Output of a DFT surrogate (not simulated directly)

Compound, Space group, Case, Method, Remark, Result
intermetallic VCoIrAl(100) surface, F-43m, -, ML-r2SCAN meta-GGA, -, WF 4.22 eV
amorphous Hf0.54Te0.46O2, -, -, ML-r2SCAN+rVV10, a learned potential made the glass, formation energy per atom -2.50 eV/atom
"Y0.5Bi0.5Al0.75Sc0.25O3/BaxCa1−xGeO3 (x = 0.5) heterojunction, coherently strained to (001)-oriented Ba0.5Sr0.5TiO3", -, -, an ML model of a dielectric-dependent hybrid+SOC, this method failed a lab check, ΔEc (Ba0.5Ca0.5GeO3 relative to Y0.5Bi0.5Al0.75Sc0.25O3) -2.92 eV
intermetallic PrOs2Sc2, I4/mmm, -, ML-r2SCAN meta-GGA, -, electron-phonon resistivity at 300 K 30.6 uOhm cm
LaBi3S6, P3, S vacancy, ML-DD-RSH-CAM, further charges may be stable, E(0/−1) - E_VBM 1.76 eV
"β-AlxIn1−xGaO3 (x = 0.75)/β-(AlxGa1−x)2O3 (x = 0.375) heterojunction, coherently strained to (010)-oriented β-AlGaO3", -, -, an ML model of a dielectric-dependent hybrid+SOC, this method failed a lab check, ΔEv (β-Al0.75In0.25GaO3 relative to β-Al0.75Ga1.25O3) 0.04 eV
Au3Cr gate on a-Al2O3, -, -, ML-r2SCAN meta-GGA, a learned potential made the glass, W_sep (unrelaxed) 0.99 J m⁻²
sodium lithium lead oxide NaLi3Pb2O6, C2/m, -, ML-r2SCAN meta-GGA, -, effective mass of electrons 0.42 m_0